Estimates from a network trained on simulations for real and hypothetical materials

a-Al0.61La0.28Si0.11O1.56
functional: an ML model of a learned potential
density: 4.0 g cm⁻³

amorphous Ti37Si32Y31 oxide
functional: an ML model of a learned potential
density: 4.0 g cm⁻³

amorphous La42Mg36Si22 oxide
functional: an ML model of a learned potential
density: 4.7 g cm⁻³

amorphous Mg40Al39Si11La10 oxide
functional: an ML model of a learned potential
density: 3.3 g cm⁻³

amorphous silicon aluminum oxynitride (Al/(Si+Al) = 0.03, N/(N+O) = 0.31)
functional: an ML model of a learned potential
density: 2.5 g cm⁻³

a-Si0.6Sr0.33Ti0.07O1.67
functional: an ML model of a learned potential
density: 3.1 g cm⁻³

a-Sn0.91Ti0.09Ox
functional: an ML model of a learned potential
density: 4.6 g cm⁻³

amorphous Si79Sr12Ta9 oxynitride with 33% N
functional: an ML model of a learned potential
density: 3.4 g cm⁻³

amorphous magnesium silicon yttrium oxynitride (Si/(Mg+Si+Y) = 0.35, Y/(Mg+Si+Y) = 0.11, N/(N+O) = 0.36)
functional: an ML model of a learned potential
density: 3.2 g cm⁻³

a-S0.43As0.36Te0.21
functional: an ML model of a learned potential
density: 3.9 g cm⁻³

a-Se0.3As0.28Te0.24Ga0.15Si0.03
functional: an ML model of a learned potential
density: 4.7 g cm⁻³

a-Se0.73Si0.14S0.13
functional: an ML model of a learned potential
density: 3.4 g cm⁻³

a-Te0.52Se0.35Ge0.08Ga0.05
functional: an ML model of a learned potential
density: 5.1 g cm⁻³

amorphous Te60Al40 oxynitride with 34% N
functional: an ML model of a learned potential
density: 4.3 g cm⁻³

a-Sc0.35Ta0.31Si0.28Ti0.06O1.98
functional: an ML model of a learned potential
density: 4.6 g cm⁻³

a-Ti0.92Sr0.08O1.92
functional: an ML model of a learned potential
density: 4.4 g cm⁻³

amorphous Al25Ge9Te66
functional: an ML model of a learned potential
density: 4.9 g cm⁻³

amorphous silicon aluminum oxynitride (Al/(Si+Al) = 0.08, N/(N+O) = 0.28)
functional: an ML model of a learned potential
density: 2.5 g cm⁻³

a-As0.4Te0.29Sn0.19Si0.06Se0.06
functional: an ML model of a learned potential
density: 5.3 g cm⁻³

a-Se0.63S0.16Sb0.11As0.1
functional: an ML model of a learned potential
density: 4.2 g cm⁻³

a-Ta0.62Si0.38O2.31
functional: an ML model of a learned potential
density: 5.0 g cm⁻³

a-S0.6Sb0.31Ge0.09
functional: an ML model of a learned potential
density: 3.7 g cm⁻³

amorphous Si39Sr36Al25 oxynitride with 37% N
functional: an ML model of a learned potential
density: 3.5 g cm⁻³

amorphous silicon aluminum tantalum oxynitride (Al/(Si+Al+Ta) = 0.1, Ta/(Si+Al+Ta) = 0.1, N/(N+O) = 0.25)
functional: an ML model of a learned potential
density: 3.1 g cm⁻³

a-Ge0.61Se0.28As0.11
functional: an ML model of a learned potential
density: 4.8 g cm⁻³

a-Te0.75Ge0.18Si0.07
functional: an ML model of a learned potential
density: 5.1 g cm⁻³

a-Te0.49As0.35Si0.11Se0.05
functional: an ML model of a learned potential
density: 4.9 g cm⁻³

a-Te0.36Sb0.28Si0.26Ge0.1
functional: an ML model of a learned potential
density: 5.0 g cm⁻³

a-As0.65Te0.21Se0.14
functional: an ML model of a learned potential
density: 4.8 g cm⁻³

amorphous Pt19Sb38Se32Te11
functional: an ML model of a learned potential
density: 5.5 g cm⁻³

a-Ge0.51Se0.37S0.12
functional: an ML model of a learned potential
density: 4.4 g cm⁻³

a-Te0.73Ga0.15S0.12
functional: an ML model of a learned potential
density: 5.3 g cm⁻³